Surrogate-model predictions

estimated HSE06 predicts that Y in place of one Ga atom paired with a Cr_i interstitial in β-Ga2O3 in C2/m has a binding energy (positive if they attract) (Y_Ga(0) + Cr_i(+3) → Y_Ga–Cr_i(+3)) of 0.01 eV.

ML-HSE06 predicts that the S_Se-V_Se complex in 2H-WSe2 has a binding energy (positive if they attract) (Fermi level at the valence band's top) of 0.02 eV.

ML-estimated HSE06 gives the F_As-F_i complex in zinc-blende AlAs a neutral binding energy of 2.46 eV.

ML-estimated HSE06 predicts that sodium substituting for aluminum next to tungsten substituting for aluminum in theta-Al2O3 has an association energy for Na_Al(-2) + W_Al(+2) → Na_Al–W_Al(0) of 2.11 eV.

ML-estimated HSE06 gives a complex of Sb on the Si sublattice and interstitial Na at nearest-neighbour separation in SiGe, ordered as zinc blende (the real alloy is random) a neutral binding energy of 0.1 eV.

estimated HSE06 predicts that the nearest-neighbour configuration of one As atom in place of a host C atom and the Zr-on-C substitution in diamond has a binding energy (Fermi level at the conduction band's bottom) of -0.14 eV.

ML-predicted HSE06 gives Y occupying one La site immediately neighbouring In at a site normally held by Al in rhombohedral LaAlO3 a E_B (neutral) of 0.06 eV.

ML-predicted HSE06 gives one Mn atom in an interstitial position with substitutional Si on the Zr site as its nearest neighbour in baddeleyite (ZrO2) a binding energy (positive if they attract) (Si_Zr(-1) + Mn_i(-1) → Si_Zr–Mn_i(-2)) of 1 eV.

estimated HSE06 gives an extra, interstitial Mn atom next to a Na_i interstitial in orthorhombic Si2N2O a binding energy associated with Mn_i(+1) + Na_i(+1) → Mn_i–Na_i(+2) of -0.42 eV.

estimated HSE06 gives Ga on Si's site next to P on Si's site in β-Si3N4 in P63/m a binding energy (attraction positive) for Ga_Si(-1) + P_Si(+1) → Ga_Si–P_Si(0) of 0.75 eV.

ML-predicted HSE06 gives Ge on Mg's site next to interstitial Ni in B1 MgO a neutral complex dissociation energy of 0.86 eV.

ML-estimated HSE06 gives Cl on O's site next to Sn on Ti's site in anatase (TiO2) a defect-pair binding energy for Cl_O(+1) + Sn_Ti(0) → Cl_O–Sn_Ti(+1) of -0.03 eV.

ML-estimated HSE06 predicts that substitutional K on the Al site as a nearest neighbour of B on the Al sublattice in wurtzite AlN in P63mc has a binding energy in the neutral charge state of 1.27 eV.

ML-predicted HSE06 predicts that K on Si's site next to interstitial Na in α-quartz SiO2 has a binding energy of the complex formed via K_Si(-3) + Na_i(+1) → K_Si–Na_i(-2) of 3.05 eV.

surrogate HSE06 predicts that an interstitial O atom with substitutional Na on the Hf site as its nearest neighbour in monoclinic HfO2 in P21/c has a binding energy (positive if they attract) (Na_Hf(-1) + O_i(+2) → Na_Hf–O_i(+1)) of 1.95 eV.

estimated HSE06 predicts that a vacant Sr site paired with an extra, interstitial Li atom in tetragonal SrTiO3 in I4/mcm has a binding energy when E_F lies at the host's own trapped hole's level of 0.9 eV.

ML-HSE06 gives C on Ga's site next to Se on N's site in wurtzite GaN a binding energy of the pair in charge state +1 of 1.16 eV.

ML-HSE06 gives Au substituting for Si paired with a Cl interstitial in diamond cubic Si in Fd-3m a reaction energy gain for Au_Si(-1) + Cl_i(+1) → Au_Si–Cl_i(0) of 1.25 eV.

ML-estimated HSE06 gives the Ge-on-Zn substitution in the first coordination shell of a single Be atom replacing Zn in wurtzite ZnO a fixed-charge binding energy (q = +1) of 0.11 eV.

ML-estimated HSE06 predicts that the Cu_B-C_i complex in h-BN in P63/mmc has a binding energy, neutral complex from neutral partners of 3.84 eV.

ML-HSE06 gives a Zr_Be substitution paired with an extra, interstitial copper atom in wurtzite BeO a binding energy in the neutral charge state of 2.21 eV.

ML-estimated HSE06 predicts that the first-neighbour pair formed by the Fe_i defect and Ag on the Zn sublattice in zinc-blende ZnS has a complex binding energy, Ag_Zn(-1) + Fe_i(0) → Ag_Zn–Fe_i(-1) of 0.27 eV.

surrogate HSE06 predicts that substitutional Ca on the Sn site and As at a site normally held by O side by side in rutile SnO2 has a fixed-charge binding energy for As_O(+5) + Ca_Sn(-1) → As_O–Ca_Sn(+4) of 4.49 eV.

ML-HSE06 predicts that the nearest-neighbour pair of H substituting for C and an extra N atom between lattice sites in 4H-SiC has an energy released by the reaction H_C(-1) + N_i(-1) → H_C–N_i(-2) of 1.51 eV.